ML-r2SCAN+rVV10 predicts that 1L-BiOBr contacted by Pd(100) has a rigid work of separation of 0.8 J m⁻².

ML-r2SCAN+rVV10 predicts that 1L-WS2 contacted by TiN(100) has a rigid work of separation of 0.7 J m⁻².

ML-r2SCAN+rVV10 predicts that 1L-GaTe contacted by Re(0001) has a rigid work of separation of 1.2 J m⁻².

ML-r2SCAN+rVV10 gives 1L-MoSSe (S side down) contacted by Al(100) a rigid work of separation of 0.5 J m⁻².

ML-r2SCAN+rVV10 predicts that 1L-SnSe contacted by RuAl(110) has a rigid work of separation of 2.7 J m⁻².

ML-r2SCAN+rVV10 gives 1L-WSi2N4 contacted by WSi2(110) a rigid work of separation of 0.4 J m⁻².

ML-r2SCAN+rVV10 gives 1L-HfSe2 contacted by AuAl2(111) a rigid work of separation of 0.7 J m⁻².

ML-r2SCAN+rVV10 predicts that 1L-WSi2N4 contacted by PtTe2 has a rigid work of separation of 0.3 J m⁻².